Machine-learning estimates, not calculations

When yttrium replacing a hafnium atom next to a nitrogen atom at an interstitial site in HfO2 (Pca21) is calculated with ML-predicted HSE06, the binding energy in the neutral charge state is 2.33 eV. We ran surrogate HSE06 on a complex of chlorine on the oxygen site and an yttrium atom occupying a hafnium site in HfSiO4 (I41/amd) and found that its binding energy associated with Cl_O(-1) + Y_Hf(-1) → Cl_O–Y_Hf(-2) is -0.17 eV. When the Cl interstitial paired with a single Ni interstitial at nearest-neighbour distance in alpha-Al2O3 is calculated with surrogate HSE06, the binding energy, neutral complex from neutral partners is 1.06 eV. We ran ML-HSE06 on the nearest-neighbour configuration of C at a site normally held by Zn and one Ga atom in place of a host Zn atom in wurtzite ZnO and found that its binding energy when E_F lies at mid-gap is -0.65 eV.